Task: estimate the ML-DFT-HSE06 result for RbNa2AsO4 (I-42m).
Answer: predicted band gap with spin-orbit coupling 5.4 eV

Q: What does ML-r2SCAN+rVV10 give for K2Sn3 (I41md)?
A: The predicted gap slope with log volume is 0.8 eV.

Q: What does ML-DFT-r2SCAN give for ScGaAl2 (P4/mmm)?
A: The states at the Fermi level is 0.30 per eV per atom.

Task: estimate the ML-DFT-r2SCAN result for PtCuAu2 (Cmmm).
Answer: predicted band gap with spin-orbit coupling 0.0 eV

Q: What does ML-DFT-r2SCAN give for Fe5B12N12O5 (C2/m)?
A: The lead of parallel spins over the best other order is -152 meV per magnetic atom.

Task: estimate the ML-DFT-r2SCAN result for Ba4GaNb3O12 (Im-3m).
Answer: wavelength (dip in reflectance) 691 nm

Task: estimate the ML-r2SCAN+rVV10 result for amorphous Ge26Se38S36 (remark: a learned potential made the glass).
Answer: mean bond length 2.30 Å

Task: estimate the ML-r2SCAN+U result for Ag2Co2B12O21 (C2/c).
Answer: predicted least direct gap 3.3 eV

Q: What does ML-DFT-r2SCAN give for Y12MgIn3 (P4/mmm)?
A: The lowest plasma frequency is 2.1 eV.

Q: What does ML-DFT-r2SCAN give for Ta3Nb4V (P4/mmm)?
A: The lowest plasmon is 14 eV.

Task: estimate the ML-r2SCAN+U shifted to the HSE06 gap result for RbMg4NiTeAsO11 (C222).
Answer: onset of direct absorption at 1 per μm 4.7 eV

Task: estimate the ML-r2SCAN+rVV10 result for a TlCuZnPTe4(110) slab (I-4) (from the bulk band edges).
Answer: electron affinity 4.5 eV

Task: estimate the ML-r2SCAN + SOC result for Na2LiScBr6 (R3).
Answer: valence spin splitting coefficient α 0.083 eV Å

Q: What does ML-DFT-r2SCAN give for GaMo5Ru3W (P63/mmc)?
A: The resistivity times mean free path along worst axis is 18 ×10⁻¹⁶ Ω m².

Task: estimate the ML-DFT-HSE06 result for Fe_Ga in ordered In0.5Ga0.5P (P-4m2) (remark: further charges may be stable).
Answer: transition level below conduction band (0/-1) 1.1 eV

Task: estimate the ML-DFT-r2SCAN result for Cr4C2AsS (P-6m2).
Answer: width of hyperbolic range 0.00 eV

Task: estimate the ML-DFT-r2SCAN result for Zr12Al5Co5N2 (Cmmm).
Answer: elastic constant (C11) 235 GPa

Task: estimate the ML-DFT-r2SCAN result for Ba5Ga2Ag3Sn (P-6m2).
Answer: reflectance (633 nm) 51 %

Task: estimate the ML-r2SCAN+rVV10 result for Ca4P2Se (I-42d).
Answer: hole mass (in the ab plane) 0.6 m_e

Task: estimate the ML-DFT-r2SCAN result for Mg2InZn4 (P1).
Answer: cohesive energy 1.7 eV/atom

Task: estimate the ML-DFT-r2SCAN result for Th4AuC (C2/c).
Answer: interband ε2 (5 eV) 7.4

Task: estimate the ML-DFT-r2SCAN result for NbCu4In (Cmmm).
Answer: states at the Fermi level 0.38 per eV per atom

Task: estimate the ML-DFT-r2SCAN result for NdVO4 (P21/c) (at 300 K).
Answer: frequency below which heat is carried (50%) 56 cm-1

Q: What does ML-r2SCAN+rVV10 give for Rb2PtCl6 (Fm-3m)?
A: The highest phonon frequency is 344 cm-1.